Crystal & Symmetry & Case & Theory & Remark & Result \\
\hline
La4SnSeS2 & P2/m & - & ML-r2SCAN+rVV10 & - & G-modulus 38.2 GPa \\
As$_{2}$Te & R$\bar{3}$c, #167 & - & ML-r2SCAN+D4 & - & G-modulus 18.1 GPa \\
Ti$_{3}$Ga/SiGe(001) metal-semiconductor junction & - & - & ML-DFT-r2SCAN & - & specific interfacial energy 0.13 J/m2 \\
Na2Cu5Ge4O14 & I212121 & - & ML-r2SCAN+U & - & electron effective mass 7.8 m_e \\
Cs$_{6}$NaO$_{16}$Os$_{4}$Rb (101) surface & Pnn2, #34 & from the bulk band edges & ML-DFT-r2SCAN & - & E$_{vac}$ − E$_{VBM}$ 3.34 eV \\
AlAsCaO$_{5}$ & P2$_{1}$/c, #14 & neutral O vacancy, O-rich & ML-DFT-r2SCAN & - & defect formation energy 2.75 eV \\
MoO$_{2}$(10$\bar{1}$) (P2$_{1}$/c) contact to MgCN$_{2}$(11$\bar{2}$0) (R$\bar{3}$m), fit 4 & - & - & ML-r2SCAN+rVV10 with HSE06 band edges & this method failed a lab check & electron Schottky barrier 3.28 eV \\
EuGe$_{3}$Rh & I4mm, #107 & - & ML-DFT-r2SCAN & - & Drude plasma energy ħΩ_p 3.42 eV \\
InPSi$_{2}$ & Pca2$_{1}$, #29 & - & ML-DFT-HSE06 & - & clamped-ion dielectric permittivity ε(∞) 10.6 \\
PdRh$_{2}$V & Amm2, #38 & - & ML-DFT-r2SCAN & - & Drude plasma energy ħΩ_p 3.84 eV \\
Bi3NbMoO8Cl4 & P21/m & - & ML-r2SCAN+rVV10 & - & G-modulus 34.4 GPa \\
C$_{4}$Mn$_{3}$O$_{12}$Sr & R32, #155 & - & ML-r2SCAN+U & - & formation enthalpy -2.03 eV per atom \\
Ni$_{3}$B/Si(001) metal-semiconductor junction & - & - & ML-DFT-r2SCAN & - & specific interfacial energy 0.10 J/m2 \\
Li$_{2}$ZrF$_{6}$(10$\bar{1}$0) (P$\bar{3}$1m) on a CaIr$_{2}$P$_{2}$(10$\bar{1}$0) (P3$_{2}$21) substrate & - & - & ML-r2SCAN+rVV10 with HSE06 band edges & - & valence-band edge of the film above that of the substrate -7.06 eV \\
In$_{0.5}$Ga$_{0.5}$As/InAs$_{0.8125}$P$_{0.1875}$ heterostructure on a (110) AlAs substrate & - & - & ML-HSE06 + SOC & this method failed a lab check & valence-band edge of the first layer above that of the second layer -0.10 eV \\
K3LiBe2F8 & P-1 & - & ML-DFT-r2SCAN & - & clamped-ion dielectric permittivity ε(∞) 1.90 \\